Learned estimates of DFT results for known or invented materials (not first-principles results)

When cubic MgO(100) on a rhombohedral InF$_{3}$(10$\bar{1}$4) substrate, coincidence cell 2 is calculated with ML-r2SCAN+rVV10 (remark: this method failed a lab check), the W$_{sep}$ is 1.1 J m-2.